These calculated values have been blurred a little, so none is exact.

This section concerns the indium–vacancy pair moving on the tungsten sublattice in W (Im-3m, No. 229, bcc), whose solute-vacancy binding energy (positive if they attract) in approximate r2SCAN is about 0.80 eV.
With approximate r2SCAN+rVV10 with HSE06 band edges, the hole barrier from the lower sheet into the upper for monolayer WTeSe stacked on monolayer MoTe2 (remark: this method failed a lab check: barrier for holes) is about 0.59 eV.
Q: What is the approximate r2SCAN (VASP, relaxed, spin orbit: False) shift of the electron barrier for substitutional Sb on Ge site 4 of plane 4, with 3 Ge and 1 Si nearest neighbors, in sample 2 of an amorphous Ti0.50(Si,Ge)0.50 contact to Si0.5Ge0.5? A: -0.53 eV.
With approximate HSE06 + SOC, the electron barrier from the first layer into the second for the In0.125Ga0.875As0.75Sb0.25/MgSTe (43.75% Te) heterojunction (substrate: InP(110)) (remark: this method failed a lab check: barrier for electrons) is 1.03 eV.
The approximate r2SCAN segregation energy (from the interior of AlAs) for substitutional O on the As site at the AlAs/GaAs(001) interface (1.56×10¹⁴ atoms/cm²) (remark: a nearly equal site gives another shift) is -0.09 eV.
For the valence offset (film less substrate) for LaYO3(110)/BiTaO4(010), the approximate r2SCAN+rVV10 with HSE06 band edges value is about 0.5 eV.
The entry for Ge2As2Te5(0001) covered by ZnSe(111)A records the approximate r2SCAN+rVV10 work of separation as about 0.89 J/m².
Density functional theory with approximate HSE06 puts the segregation energy (from the interior of GaSb) for substitutional Be on the Ga site at the InAs/GaSb(001) interface (1.33×10¹⁴ atoms/cm²) at about -0.10 eV.
Turning to the indium impurity occupying silicon site 1 in plane 3, surrounded by 4 Si, at an amorphous Ni0.50Si0.50 contact on silicon (sample 3), the approximate r2SCAN (VASP, relaxed, spin orbit: False) segregation energy from the bulk amounts to about 0.0 eV.
Applied to tellurium at a substitutional site paired with arsenic at a substitutional site (Te_Si–As_Si) in diamond cubic Si (Fd-3m, No. 227), approximate HSE06 gives the binding energy (positive if they attract) (As_Si(+1) + Te_Si(+1) → As_Si–Te_Si(+2)) as -0.52 eV.
Next is an indium vacancy paired with a selenium-for-phosphorus substitution (V_In–Se_P) in zinc-blende InP (F-43m, No. 216) (remark: Se_P–v_In can rearrange into a lower defect), where approximate r2SCAN puts the lowest energy found relative to the nearest pair (charge -2, 4.9 Å apart) at about 0.6 eV.
The value we adopt for the approximate r2SCAN with HSE06 band edges electron barrier of AlGaN2(0001) covered by WGe2 (remark: this method failed its lab check) is 1.05 eV.
